A fitted model's guesses for possibly hypothetical materials (not calculations)

non-crystalline Se-Ge-Te (38 at.% Ge and 19 at.% Te, balance Se) / ML-r²SCAN+D3 (remark: a learned potential made the glass) / estimated band gap (tail states excluded) 1.28 eV